Task: estimate the ML-r2SCAN result for B6Ir17Au6 in C2/c.
Answer: ωp 3.1 eV

Task: estimate the ML-r2SCAN result for hexagonal Pb₃Cr₂Pa₃O₂ in P6₃/mmc, #194.
Answer: K0 93 GPa

Q: What does ML-HSE06 with spin–orbit coupling give for the Ga₀.₅In₀.₅As–In₀.₃₇₅Al₀.₃₁₂₅Ga₀.₃₁₂₅As₀.₈₇₅Sb₀.₁₂₅ heterointerface, coherently strained to (001)-oriented GaAs (remark: this method failed a lab check)?
A: The VBO (first layer relative to the second layer) is 0.0 eV.

Task: estimate the ML-r²SCAN+rVV10, without spin-orbit coupling, averaged at 300 K, over all directions result for rhombohedral IGeTe₃ in R-3, #148.
Answer: avg. mh* 0.6 m_e